formula & method & remark & effective work function [eV] \\
\hline
crystalline NbTaN₂ on a SiO₂ substrate & ML-r²SCAN & a learned potential made the glass; this method failed a lab check & 4.73 \\
crystalline Y on a ZrO₂ substrate & ML-r²SCAN & a learned potential made the glass; this method failed a lab check & 3.51 \\
Al₃Pb on a HfO₂ substrate & ML-r²SCAN & a learned potential made the glass; this method failed a lab check & 3.50 \\
LuPb on a HfO₂ substrate & ML-r²SCAN & a learned potential made the glass; this method failed a lab check & 3.29 \\